Approximate values: calculated results with some random noise added.

At the approximate HSE06 level, the binding energy (positive if they attract) (between neutral defects) for the C<sub>O</sub>–F<sub>O</sub> complex in monoclinic HfO<sub>2</sub> (P2<sub>1</sub>/c) is about 2.74 eV.
The binding energy (positive if they attract) (between neutral defects) obtained with approximate HSE06 for the B<sub>Si</sub>–Mg<sub>Si</sub> complex in alpha-quartz O<sub>2</sub>Si (remark: the host may rearrange around Mg_Si(0)) is 3.26 eV.
The value we adopt for the approximate HSE06 binding energy (positive if they attract) (between neutral defects) of the V<sub>O</sub>–H<sub>i</sub> complex in sinoite (N<sub>2</sub>OSi<sub>2</sub>) (remark: the atom fills the vacancy) is about 1.0 eV.
We consider the C<sub>Si</sub>–Ge<sub>Si</sub> complex in alpha-quartz O<sub>2</sub>Si (P3<sub>2</sub>21), for which the approximate HSE06 binding energy (positive if they attract) (between neutral defects) is 0.52 eV.
For the Zn<sub>Si</sub>–Zn<sub>Si</sub> complex in Si, the binding energy (positive if they attract) (between neutral defects) expected from approximate HSE06 is about 1.91 eV.
For As on Si's site next to Hf on Si's site in alpha-quartz SiO2 (P3221), the binding energy (positive if they attract) (between neutral defects) expected from approximate HSE06 is about 0.42 eV.
The approximate HSE06 data give the binding energy (positive if they attract) (between neutral defects) for the C<sub>N</sub>–V<sub>N</sub> complex in beta-N<sub>4</sub>Si<sub>3</sub> as 1.7 eV.
